Estimates for ideal, clean interfaces

| Crystal | Theory | Remark | Work of separation [J/m^2] |
|---|---|---|---|
| Be(0001) on TeO2(101) (paratellurite structure) | ML-predicted r²SCAN+rVV10 | this method failed a lab check: a work of adhesion's change between two substrates | 1 |
| CaSO4(001) [Cmcm] deposited on TbPO4(100) [I4_1/amd] | ML-predicted r²SCAN+rVV10 | - | 0.9 |
| Ti(0001) on SiC(11−20) (4H structure) | ML-predicted r²SCAN+rVV10 | this method failed its lab check | 4.4 |
| Y5Ge3(10-10) [P6_3/mcm] deposited on Zr(0001) [P6_3/mmc] | ML-predicted r²SCAN+rVV10 | - | 2.9 |
| TiAl3(001) [I4/mmm] deposited on Co2FeAl(110) [Fm-3m] | ML-predicted r²SCAN+rVV10 | - | 3.9 |
| P63/mcm Sc5Si3(0001) on P63/mcm Sc5Ge3(0001) | ML-predicted r²SCAN+rVV10 | - | 3.2 |
| MgBe2N2(0001) [P-3m1] deposited on Bi2O2Se(103) [I4/mmm] | ML-predicted r²SCAN+rVV10 | - | 0.8 |
| Ir2Si(100) [Pnma] deposited on SnTe(100) [Fm-3m] | ML-predicted r²SCAN+rVV10 | this method failed a lab check: work of separation | 2.4 |
| Ni3Se2(10-11) [R32] deposited on Sr2PdO3(001) [Immm] | ML-predicted r²SCAN+rVV10 | this method failed a lab check: work of separation | 0.5 |
| Ti3Al(0001) [P6_3/mmc] deposited on NdS(100) [Fm-3m] | ML-predicted r²SCAN+rVV10 | - | 2 |
| Nb(100) [Im-3m] deposited on PrBr3(11-20) [P6_3/m] | ML-predicted r²SCAN+rVV10 | this method failed a lab check: work of separation | 0.9 |
| Ir(001)/IrSi(011) | ML-predicted r²SCAN+rVV10 | this method has passed no lab check, and failed one on pairs that react | 4.5 |
| Li(111) [Im-3m] deposited on TaB2(10-11) [P6/mmm] | ML-predicted r²SCAN+rVV10 | - | 2.2 |
| TiSi2(001) [Cmcm] deposited on RbLuSe2(10-11) [R-3m] | ML-predicted r²SCAN+rVV10 | this method failed a lab check: work of separation | 0.3 |
| Fe3O4(111) [Fd-3m] deposited on LaPd3(111) [Pm-3m] | ML-predicted r²SCAN+rVV10 | - | 2.9 |
| PtAl(111) [P2_13] deposited on Th(111) [Fm-3m] | ML-predicted r²SCAN+rVV10 | - | 3.9 |